formula & symmetry & system & functional & remark & result \\
\hline
RuO2(100) on a SnO2(100) substrate & - & - & ML-r2SCAN+rVV10 & this method failed a lab check & work of separation per unit area 2.7 J/m^2 \\
trigonal lithium hexachloroniobate (LiNbCl6) & P-31m, #162 & - & ML-r2SCAN+rVV10 & - & hole mass 2.8 m₀ \\
AlSb0.25As0.75/In0.0625Al0.75Ga0.1875As on InAs(001) & - & - & ML-HSE06 + SOC & this method failed a lab check & conduction band offset ΔEc (positive if lower in the first layer) 0.0 eV \\
Pmmn CuTe(001) on P21212 Pd7Se4(100), fit 3 & - & - & ML-r2SCAN+rVV10 & this method failed a lab check & work of separation per unit area 1.0 J/m^2 \\
CdSe/Zn0.625Mg0.375Se0.25Te0.75 on AlAs0.25Sb0.75(001) & - & - & ML-HSE06 + SOC & this method failed a lab check & valence band offset ΔEv (positive if lower in the second layer) -0.5 eV \\
tetragonal Mn9Ge4B2N3 & P4mm, #99 & - & ML-r2SCAN & - & ΔHf -0.3 eV/atom \\
ZrO2 with a crystalline Sc3Hf metal gate & - & - & ML-r2SCAN & a learned potential made the glass & unrelaxed W_sep 5.1 J/m^2 \\
monoclinic Cs3BP2 & P2_1/c, #14 & interstitial P (P_{i}) & ML-HSE06 & further charges may be stable & (0/1-) level relative to the valence band maximum 1.1 eV \\
tetragonal Sc17NiN18 & P4/mmm, #123 & neutral N-site vacancy (V_{N}), N-rich conditions & ML-r2SCAN & - & E_f 0.3 eV \\
Rh & Fm-3m & dilute Co solute & ML-r2SCAN & - & solution energy referenced to the solute's elemental chemical potential 0.2 eV \\
monoclinic CdCa2O3 (51-2) surface & C2/m, #12 & - & an ML model of the study of adsorption in HSE06 (starting from r2SCAN's structures) & - & CO adsorption energy (HSE06) -0.5 eV \\
Bi dissolved in Cu at 450 K & - & - & ML-r2SCAN & - & ΔG_seg (bulk → GB) -1.0 eV \\
amorphous 50Ta2O5-16.7Ga2O3-33.3GeO2 (mol%) & - & - & ML-r2SCAN with HSE06's shift & a learned potential made the glass; this method failed a lab check & predicted Eg (Tauc) 4.8 eV \\
rhombohedral NbTl4TeAu3S5 (11-20) surface & R3m, #160 & from the bulk band edges & ML-r2SCAN & - & valence band maximum below the vacuum level 4.7 eV \\
orthorhombic magnesium hydroxide fluoride (Mg(OH)F) & Pnma, #62 & absolute temperature 300 K & ML-r2SCAN & - & lattice contribution to thermal conductivity in the isotopically pure limit 11 W m⁻¹ K⁻¹ \\
Mo(110) on BaSO4(001) (baryte structure) & - & - & ML-r2SCAN+rVV10 with HSE06 band edges & - & electron injection barrier 3.4 eV \\
monoclinic Rh2GdP2 & Cm, #8 & - & ML-r2SCAN & - & ΔHf -1.2 eV/atom \\
MgBe2ZnTe2S2 & P-4m2 & Co on Be's site & ML-r2SCAN+rVV10 with HSE06 band edges & further charges may be stable & (0/1-) level relative to the valence band maximum 2.0 eV \\
rhombohedral Ag2H25C16S2N9O9 & R3m, #160 & C-site vacancy (V_{C}) & ML-r2SCAN+rVV10 with HSE06 band edges & further charges may be stable & (0/1-) level relative to the valence band maximum 2.1 eV \\
Mg3Ru2 & I4/mmm & - & ML-r2SCAN & - & shear modulus 49 GPa \\
Im-3m Na(110) on P21/c LaVO4(010) & - & - & ML-r2SCAN+rVV10 with HSE06 band edges & this method failed a lab check & electron injection barrier 0.5 eV \\
orthorhombic Hf2CaN3 (010) surface & Fddd, #70 & - & ML-r2SCAN & - & surface energy γ 1.3 J/m^2 \\
TiGeO4 & Cmmm & Pt on Ti's site & an ML model of the study of a defect (r2SCAN, against HSE06's band edges) & further charges may be stable & energy of formation of the defect with the Fermi energy at the gap centre, in the growth limit that favours it 0.5 eV \\
monoclinic PtKAsS2 & P2_1, #4 & - & ML-HSEsol & - & predicted band gap 2.4 eV \\